Formula & Space group & System & Functional & Remark & (+/0) donor level above the valence band [eV] \\
\hline
C10H13NO2S & #2 & chlorine at the oxygen position & ML-r²SCAN with HSE06 band edges & further charges may be stable & 1.31 \\
ZnAlGeAs3 & #8 & arsenic vacancy & ML-r²SCAN+rVV10 with HSE06 band edges & further charges may be stable & 0.22 \\
TbZrO3Cl & C2/m & Cl vacancy & ML-r²SCAN with HSE06 band edges & further charges may be stable; 4f levels left out & 4.65 \\
CaCo6V4O20 & P-1 & O vacancy & ML-hybrid DFT (HSE06) & further charges may be stable & 2.69 \\